Values estimated by a neural network for possibly hypothetical materials.

formula & space group & system & functional & remark & result \\
\hline
MgPdIn$_2$ & Fm-3m, cubic & - & ML-r2SCAN meta-GGA & - & resistivity at 300 K 11.7 μΩ cm \\
cubic ScPt(110) on a hexagonal AlN(10-10) substrate & - & - & ML-r2SCAN+rVV10 with HSE06 band edges & this method failed a lab check & electron barrier 2.70 eV \\
HfTe$_2$/Sb$_2$Te$_3$ monolayer & - & - & ML-r2SCAN+rVV10 with HSE06 band edges & this method failed a lab check & electron barrier 0.36 eV \\
interface of In$_{0.1875}$Al$_{0.375}$Ga$_{0.4375}$As with ZnSe, strained to GaAs (001) & - & - & ML-HSE06 with spin–orbit coupling & this method failed a lab check & hole barrier from the first layer into the second 0.82 eV \\
interface of KNbO$_3$ with PbZrO$_3$, strained to SrTiO$_3$ (001) & - & - & an ML model of a dielectric-dependent hybrid with spin–orbit coupling & this method failed a lab check & electron barrier from the first layer into the second 1.19 eV \\
a-(La$_2$O$_3$)$_{0.544}$(Y$_2$O$_3$)$_{0.211}$(MgO)$_{0.246}$ & - & - & ML-r2SCAN+rVV10 & a learned potential made the glass & Young's modulus 86 GPa \\
Ir(111) on KTaO3(110) (cubic perovskite structure) & - & - & ML-r2SCAN+rVV10 with HSE06 band edges & - & electron barrier 0.14 eV \\
MgCdSn2Te4 & I-42m & Mn on Sn's site & ML-r2SCAN+rVV10 with HSE06 band edges & further charges may be stable & transition level above valence band (0/-1) 0.73 eV \\
a-Ga$_{18}$Ge$_{27}$Te$_{55}$ (at.%) & - & - & ML-r2SCAN+rVV10 & a learned potential made the glass & formation energy -0.09 eV/atom \\
Ta$_3$AsTe$_3$ & P6$_3$/m, hexagonal & - & ML-r2SCAN meta-GGA & - & formation energy -0.48 eV per atom \\
CaAg$_4$P$_2$ & P4$_2$/mnm, tetragonal & Ca/Ag site exchange, charge: 0 & ML-r2SCAN meta-GGA & - & energy to exchange two nearby atoms 1.68 eV \\
Ce$_2$TaAg$_7$SO$_{14}$ & Pm, monoclinic & - & ML-r2SCAN meta-GGA & - & estimated band gap 0.00 eV \\
Ru(10-10)/InSe monolayer & - & - & ML-r2SCAN+rVV10 & - & unrelaxed work of separation 3.72 J/m² \\
CuCl(OH) bilayer & - & - & ML-r2SCAN+rVV10 & this method failed a lab check & work of separation 0.449 J/m² \\
interface of Sr$_{0.5}$Pb$_{0.5}$Zr$_{0.25}$Ge$_{0.75}$O$_3$ with PbTiO$_3$, strained to SrZr$_{0.75}$Sn$_{0.25}$O$_3$ (001) & - & - & an ML model of a dielectric-dependent hybrid with spin–orbit coupling & this method failed a lab check & hole barrier from the first layer into the second -0.43 eV \\
Bi(01-12)/Sb$_2$Te$_3$ monolayer & - & - & ML-r2SCAN+rVV10 with HSE06 band edges & this method failed a lab check & electron barrier -0.15 eV \\
Ca$_5$Sn$_2$As$_6$ & Pbam, orthorhombic & Er dopant on a Sn site & ML-HSE06 hybrid DFT & further charges may be stable; 4f levels left out & transition level above valence band (0/-1) 0.03 eV \\
Ag$_2$GeSeTe$_2$ & Cmc2$_1$, orthorhombic & - & ML-HSE06+D3 & - & formation energy -0.11 eV per atom \\
Be$_2$SnSe$_3$F$_2$ & Pnma, orthorhombic & - & ML-r2SCAN meta-GGA & - & electronic permittivity by r2SCAN 5.06 \\
Ti$_3$SiC$_2$/Ge(111) interface & - & - & ML-r2SCAN with HSE06 band edges & this method failed a lab check & electron barrier 0.52 eV \\
Fe$_2$W$_3$O$_{12}$ & Pbcn, orthorhombic & W-on-Fe antisite defect & ML-r2SCAN with HSE06 band edges & further charges may be stable & transition level above valence band (+1/0) 3.32 eV \\
SrIn4PtAu2O11 & Pnma & - & ML-r2SCAN meta-GGA & - & formation energy -1.43 eV per atom \\
cubic LuMg(110)/rhombohedral RbSmO$_2$(0001), lattice match 2 & - & - & ML-r2SCAN+rVV10 & this method failed a lab check & work of separation 0.22 J/m² \\
orthorhombic Sb$_2$Se$_3$(101)/NaCl-type LiI(100) & - & - & ML-r2SCAN+rVV10 with HSE06 band edges & - & valence offset (film less substrate) 0.26 eV \\